Estimates from a network trained on simulations for known or invented materials.

* orthorhombic BiSF in Pnma, #62: ML-r2SCAN+rVV10 and r2SCAN mean longitudinal polar phonon 33.6 meV